ML estimates for real and hypothetical materials.

ML-r2SCAN run on ZrAu5 [C2/m, monoclinic] finished: predicted band gap Eg = 0.00 eV
ML-HSE06 run on Ba5Ca6Sn9Te20 [Pm, monoclinic] finished: predicted band gap Eg = 1.06 eV
ML-r2SCAN+rVV10 run on RbCa2F5 [Cmcm, orthorhombic] finished: conduction-band effective mass = 0.61 m_0
ML-r2SCAN run on Zn2LaO2N [Cmc21, orthorhombic], (100) surface finished: ionization potential (IP) = 4.65 eV
ML-r2SCAN run on CoPd2Te4 [C2/m, monoclinic] finished: plasma energy = 3.71 eV
ML-r2SCAN run on LiYTi2O6 [C2/c, monoclinic], (20-1) surface finished: ionization potential (IP) = 7.08 eV
ML-r2SCAN with HSE06 band edges run on copper scandium oxide [P63/mmc, hexagonal], Cl_{O}, growth conditions most conducive to defect formation (remark: further charges may be stable) finished: formation energy with the Fermi level at midgap = 2.86 eV
ML-r2SCAN with HSE06 band edges run on Mg3Bi2Si3O12 [Ia-3d], B on Si's site, in the growth that favours it most (remark: further charges may be stable) finished: formation energy with the Fermi level at midgap = 0.04 eV